Calculated results with some random noise added

He migration by the interstitial mechanism in SiC (F-43m) (3C, charge 0) was studied in approximate r2SCAN, where its kinetic barrier to long-range diffusion (in all three dimensions) equals 1.9 eV. Mg occupying one Hf site in the first coordination shell of the Sn_Hf substitutional defect in monoclinic HfO2 was studied in approximate HSE06, where its transition level above valence band (0/-2) equals 1.53 eV. The nearest-neighbour configuration of an empty Al lattice site and La substituting for Al in α-Al2O3 was studied in approximate HSE06 (remark: La_Al–v_Al(+2) can rearrange into a lower defect; the host may rearrange around La_Al–v_Al(+2); La_Al–v_Al(0) can rearrange into a lower defect; the host may rearrange around La_Al–v_Al(0); La_Al–v_Al can rearrange into a lower defect), where its ε(+2/0) measured down from the conduction band edge equals 7.44 eV.